formula & space group & theory & result \\
\hline
monoclinic CsNaPuCl6 & P2_1 & ML-r2SCAN+rVV10 & hole effective mass 13.5 mₑ \\
orthorhombic EuCrGeO5 & Pbam & ML-r2SCAN+U & hole effective mass 7.4 mₑ \\
monoclinic GaFe6BN8 & C2/m & ML-HSE06 with spin-orbit coupling where it matters, averaged at 300 K, over all directions & direction-averaged hole mass from HSE06 1.55 mₑ \\
orthorhombic YNbPt2Sn2 & Pmn2_1 & ML-r²SCAN & hole effective mass 0.85 mₑ \\